orthorhombic Zn₃MoN₄ (zinc molybdenum nitride) (Pmn2₁), Zn vacancy (V_Zn) diffusion, ion charge: 2, path: the easiest; ML-r2SCAN on a learned potential's paths; activation energy for migration: 1.21 eV
Mo impurity in Co at T = 700 K; ML-DFT (r2SCAN); free energy of solute segregation to grain boundaries: -0.28 eV